According to ML-PBEsol + spin-orbit coupling, Co₃Cu₁₂Pd₂Pt₁₂C₃ (space group P3̄m1, no. 164) has a bulk resistivity at room temperature of 17.3 μΩ cm.